Machine-learning estimates, not calculations

According to ML-predicted r2SCAN+rVV10, KZnF3 (110) grown on AgIn5Se8 (001) has a work of separation of 0.3 J/m².
At the ML-predicted r2SCAN+rVV10 level, TiB2 (0001) grown on cubic La (100) shows a work of separation of 4 J/m².
According to ML-predicted r2SCAN+rVV10, the La (001)/Ti-terminated Ti3AlC2 (0001) interface (remark: this method has passed no lab check, and failed one on pairs that react) has a work of separation of 2.4 J/m².
At the ML-predicted r2SCAN+rVV10 level, tetragonal GeO2 (100) grown on Tl2PtCl6 (111) shows a work of separation of 0.2 J/m².